Machine-learning estimates for materials that may not exist (not simulated directly)

Calculations on YRuB<sub>4</sub> [Pbam] with ML-DFT-r2SCAN yield a characteristic Debye temperature Θ of 830 K.

Calculations on Mg2PdAu4Zn [P4/mmm] with ML-DFT-r2SCAN yield a characteristic Debye temperature Θ of 193 K.

Calculations on MgMn<sub>6</sub>Ge<sub>6</sub> [Immm] with ML-DFT-r2SCAN yield a characteristic Debye temperature Θ of 441 K.

With ML-DFT-r2SCAN, we obtain for Ag<sub>4</sub>SnMo<sub>5</sub>IrRh<sub>3</sub> [P4/mmm] a characteristic Debye temperature Θ of 322 K.

Calculations on Sr<sub>3</sub>Cu<sub>2</sub>Al<sub>4</sub> [C2/m] with ML-DFT-r2SCAN yield a characteristic Debye temperature Θ of 284 K.

With ML-DFT-r2SCAN, we obtain for Hf<sub>2</sub>CoAs<sub>2</sub> [I4/mcm] a characteristic Debye temperature Θ of 336 K.

With ML-DFT-r2SCAN, we obtain for K2Ba5Nb8O26 [Immm] a characteristic Debye temperature Θ of 419 K.

With ML-DFT-r2SCAN, we obtain for K5Se5Br [Pmn21] a characteristic Debye temperature Θ of 176 K.